{"compound": "amorphous 58.2ZrO2·31.9HfO2·9.9La2O3", "method": "ML-DFT-r2SCAN", "remark": "a learned potential made the glass", "static relative permittivity ε_r": 22.8}
{"compound": "tetragonal B2CO", "space_group": "I-42d", "method": "ML-DFT-HSE06", "electronic dielectric constant": 5.39}
{"compound": "NaTaxNb1−xO3 (x = 0.5)/SrZrO3 heterostructure, coherently strained to (001)-oriented BaSnO3", "method": "an ML model of a dielectric-dependent hybrid + SOC", "remark": "this method failed a lab check", "CBO (second layer relative to the first layer) [eV]": 1.99}
{"compound": "orthorhombic Na2CaMgSb2 (sodium calcium magnesium antimonide)", "space_group": "Pmc2_1", "system": "(120) facet", "method": "ML-DFT-r2SCAN", "surface energy γ [J m-2]": 0.53}
{"compound": "cubic BaF2(110) covered by tetragonal Gd2BiO2(001)", "method": "ML-r2SCAN+rVV10 with HSE06 band edges", "remark": "this method failed a lab check; 4f levels left out", "n-SBH [eV]": 1.45}
{"compound": "cubic MgZrNi2 intermetallic", "space_group": "Fm-3m", "method": "ML-DFT-r2SCAN", "unscreened plasma frequency [eV]": 5.28}
{"compound": "cubic Ba4TeS3", "space_group": "Pm-3m", "method": "ML-DFT-r2SCAN", "κ_L (avg., isotopically pure, 300 K, r2SCAN-BTE) [W m-1 K-1]": 3.3}
{"compound": "cubic NaBr(100)/rhombohedral Bi2Te3(0001)", "method": "ML-r2SCAN+rVV10", "remark": "this method failed a lab check", "separation work [J m-2]": 0.21}
{"compound": "Cr dissolved in Cu at 750 K", "method": "ML-DFT-r2SCAN", "GB segregation free energy [eV]": -0.30}
{"compound": "orthorhombic Hf2Mn3Cd8W3 intermetallic", "space_group": "Immm", "method": "ML-DFT-r2SCAN", "unscreened plasma frequency [eV]": 2.73}
{"compound": "Sc2PdCu", "space_group": "P21/m", "method": "ML-DFT-r2SCAN", "unscreened plasma frequency [eV]": 3.89}
{"compound": "tetragonal AlNiPbS4 (aluminum nickel lead sulfide)", "space_group": "P4_1", "system": "vacancy-mediated aluminum self-diffusion, ion charge: 1, path: the easiest", "method": "ML-r2SCAN on a learned potential's paths", "activation energy for migration [eV]": 1.18}